A machine-learned model estimated all of the following values to approximate the stated functional; they are not calculations or measurements. Some random noise has been added.

The ML-predicted r2SCAN number for the minimum segregation energy (interface minus semiconductor interior, at the most favourable site) of Al occupying one Si site at the junction of La and Si(111) (remark: an idealized interface) is -1.13 eV.
Estimated segregation energy (minimum dopant energy over interface sites minus its energy within the semiconductor) for a single O interstitial at the interface of Si(110) with an overlayer of Ga (remark: an idealized interface) (ML-predicted r2SCAN): -0.4 eV.
Turning to the Sb-on-Ge substitution at the boundary between Ge(110) and a film of YIn (remark: an idealized interface), the ML-predicted r2SCAN energy of segregation (dopant at the optimal interface site minus dopant in the semiconductor) amounts to -1.3 eV.
We report the ML-predicted r2SCAN segregation energy (dopant energy at the best interface site minus that inside the semiconductor) for Te occupying one Si site where K meets Si(111) (remark: an idealized interface) as about -2.7 eV.
The segregation energy for the Mn interstitial located at the Si(110)/Ga boundary (remark: an idealized interface), according to ML-predicted r2SCAN, is -2.4 eV.
